Machine-learning estimates, not calculations

surrogate r²SCAN+rVV10 gives RuSb2 (010) with a SrTl (110) overlayer (remark: this method failed a lab check: work of separation) an interfacial work of separation of 1.46 J/m^2.